Estimates for ideal, clean interfaces

Q: What does ML-r2SCAN+rVV10 give for Cmcm VB(010) on Pm-3m TmAu(110)?
A: The interface separation energy is 3.38 J m⁻².

Task: estimate the ML-r2SCAN+rVV10 result for an orthorhombic Fe3C (010)/rhombohedral SnSb2Te4 (0001) stack (remark: this method failed a lab check: work of separation).
Answer: interface separation energy 1.64 J m⁻²

Q: What does ML-r2SCAN+rVV10 give for a cubic ZrRu (111)/rock-salt ThP (100) stack?
A: The interface separation energy is 3.16 J m⁻².

Task: estimate the ML-r2SCAN+rVV10 result for a hexagonal MgB2 (10-11)/monoclinic Ga4GeO8 (001) stack (remark: this method failed a lab check: work of separation).
Answer: interface separation energy 2.36 J m⁻²

Q: What does ML-r2SCAN+rVV10 give for a hexagonal Pd2Si (11-21)/hexagonal Re (0001) stack?
A: The interface separation energy is 4.21 J m⁻².

Q: What does ML-r2SCAN+rVV10 give for a cubic YH2 (111)/B2 HoMg (100) stack?
A: The interface separation energy is 1.52 J m⁻².

Q: What does ML-r2SCAN+rVV10 give for an orthorhombic Si2N2O (110)/cubic CaTe (100) stack?
A: The interface separation energy is 0.91 J m⁻².

Q: What does ML-r2SCAN+rVV10 give for a cubic Co2MnSi (111)/trigonal SiTe2 (0001) stack?
A: The interface separation energy is 2.88 J m⁻².

Task: estimate the ML-r2SCAN+rVV10 result for an orthorhombic ZrPtGe (001)/hexagonal VB2 (10-12) stack.
Answer: interface separation energy 3.64 J m⁻²

Q: What does ML-r2SCAN+rVV10 give for Ir(001) on Nb2O5(100) (B-type pentoxide structure) (remark: this method failed a lab check: a work of adhesion's change between two substrates)?
A: The work of interfacial separation per unit area is 1.54 J m⁻².

Task: estimate the ML-r2SCAN+rVV10 result for P-3m1 Sb2Te(0001) on Pm-3n Nb3Te(111).
Answer: interface separation energy 2.39 J m⁻²

Task: estimate the ML-r2SCAN+rVV10 result for a fcc Cu (110)/trigonal SiO2 (10-11) stack (remark: this method failed a lab check: work of separation).
Answer: interface separation energy 1.93 J m⁻²

Q: What does ML-r2SCAN+rVV10 give for Pt (001) on Ta-terminated Ta2B (001) (remark: this method has passed no lab check, and failed one on pairs that react)?
A: The work of interfacial separation per unit area is 6.32 J m⁻².

Q: What does ML-r2SCAN+rVV10 give for a C49 ZrSi2 (021)/hexagonal NiSb (10-10) stack?
A: The interface separation energy is 1.68 J m⁻².

Task: estimate the ML-r2SCAN+rVV10 result for Pm-3m RuAl(111) on Fm-3m LiI(100) (remark: this method failed a lab check: work of separation).
Answer: interface separation energy 1.13 J m⁻²

Q: What does ML-r2SCAN+rVV10 give for a hexagonal Ti3Se4 (11-20)/orthorhombic PdSi (101) stack?
A: The interface separation energy is 0.94 J m⁻².

Q: What does ML-r2SCAN+rVV10 give for Fddd TiSi2(010) on C2/c Y2MoO6(110) (remark: this method failed a lab check: work of separation)?
A: The interface separation energy is 1.08 J m⁻².

Task: estimate the ML-r2SCAN+rVV10 result for V(110) on ReB2(11−20) (rhenium diboride structure) (remark: this method has passed no lab check, and failed one on pairs that react).
Answer: work of interfacial separation per unit area 6.09 J m⁻²

Task: estimate the ML-r2SCAN+rVV10 result for P42/mnm V8N(100) on Fm-3m SrSe(100) (remark: this method failed a lab check: work of separation).
Answer: interface separation energy 1.46 J m⁻²

Task: estimate the ML-r2SCAN+rVV10 result for P-3m1 SrMg2N2(0001) on P63/mmc K3Sb(10-10).
Answer: interface separation energy 0.37 J m⁻²

Q: What does ML-r2SCAN+rVV10 give for Pm-3m HfRu(110) on P63/mmc MoTe2(0001) (remark: this method failed a lab check: work of separation)?
A: The interface separation energy is 1.39 J m⁻².

Task: estimate the ML-r2SCAN+rVV10 result for Tl (0001) on WSi-terminated W5Si3 (110) (remark: this method has passed no lab check, and failed one on pairs that react).
Answer: work of interfacial separation per unit area 1.93 J m⁻²

Task: estimate the ML-r2SCAN+rVV10 result for Cmcm ScSi(111) on P-31m BaSb2O6(10-12) (remark: this method failed a lab check: work of separation).
Answer: interface separation energy 2.25 J m⁻²

Task: estimate the ML-r2SCAN+rVV10 result for a tetragonal ZrH2 (112)/orthorhombic Ca2Sn (100) stack (remark: this method failed a lab check: work of separation).
Answer: interface separation energy 1.7 J m⁻²

Task: estimate the ML-r2SCAN+rVV10 result for Na (110) on MoN (10−11) (remark: this method has passed no lab check, and failed one on pairs that react).
Answer: work of interfacial separation per unit area 1.43 J m⁻²

Q: What does ML-r2SCAN+rVV10 give for a fcc Au (110)/rhombohedral Ba2BiSbO6 (10-11) stack (remark: this method failed a lab check: work of separation)?
A: The interface separation energy is 0.76 J m⁻².

Task: estimate the ML-r2SCAN+rVV10 result for an orthorhombic CrB (111)/cubic ScPt3 (100) stack.
Answer: interface separation energy 4.09 J m⁻²

Task: estimate the ML-r2SCAN+rVV10 result for a hexagonal Nb5N6 (10-10)/orthorhombic Ba2ZnBi2 (010) stack (remark: this method failed a lab check: work of separation).
Answer: interface separation energy 1.73 J m⁻²

Task: estimate the ML-r2SCAN+rVV10 result for a hexagonal Hf3Al3C5 (0001)/tetragonal Ni2B (101) stack.
Answer: interface separation energy 3.89 J m⁻²

Task: estimate the ML-r2SCAN+rVV10 result for CoAl (110) on LaScO3 (010) (remark: this method failed a lab check: a work of adhesion's change between two substrates).
Answer: work of interfacial separation per unit area 1.38 J m⁻²

Q: What does ML-r2SCAN+rVV10 give for a chalcopyrite CuInTe2 (001)/cubic MgSe2 (110) stack?
A: The interface separation energy is 0.84 J m⁻².

Q: What does ML-r2SCAN+rVV10 give for a hexagonal Co (0001)/monoclinic Ga2O3 (100) stack (remark: this method failed a lab check: work of separation)?
A: The interface separation energy is 0.98 J m⁻².